Surrogate-model predictions (not simulated directly)

crystal & symmetry & case & theory & valence band maximum below the vacuum level [eV] \\
\hline
FeF2 & C2/m & (110) surface, from the bulk band edges & ML-HSE & 5.93 \\
MgBe$_2$Se$_3$ & Imm2 & (100) surface, from the bulk band edges & ML-r2SCAN+rVV10 & 6.11 \\
MnV2Zn2SnO11 & P-31c & (0001) surface, from the bulk band edges & ML-HSE & 8.77 \\
MnSiP$_5$ & C2/m & (100) surface, from the bulk band edges & ML-HSE & 5.61 \\
Al$_3$BP$_3$N & P-43m & (311) surface, from the bulk band edges & ML-r²SCAN & 5.48 \\
BiNbO$_4$ (bismuth niobate) & C2/c & (110) surface, from the bulk band edges & ML-HSE & 6.09 \\
BiSiO2N & C2/c & (110) surface, from the bulk band edges & ML-HSE & 5.80 \\
Na$_2$LiBa$_2$F$_7$ & P-42$_1$m & (110) surface, from the bulk band edges & ML-HSE & 8.12 \\
NiFe$_2$Si$_2$O$_8$ & P2$_1$/c & (001) surface, from the bulk band edges & ML-r2SCAN+U & 7.79 \\
IrSiTe & P2$_1$/c & (001) surface, from the bulk band edges & ML-HSE & 5.41 \\
PdAs$_2$O$_6$ (palladium metaarsenate) & P-31m & (10-11) surface, from the bulk band edges & ML-HSE & 8.78 \\
Na$_5$UO$_6$ & C2/m & (100) surface, from the bulk band edges & ML-r²SCAN & 4.24 \\
NaLiO2 & P63/mmc & (11-21) surface, from the bulk band edges & ML-r²SCAN & 3.75 \\
CaLaTi$_2$O$_6$ & Pc & (230) surface, from the bulk band edges & ML-HSE & 3.64 \\
Sc2PuO6 & R-3m & (10-17) surface, from the bulk band edges & ML-r²SCAN & 6.32 \\
KBaNb2O6F & Immm, No. 71 & (123) slab, from the bulk band edges & ML-HSE & 7.31 \\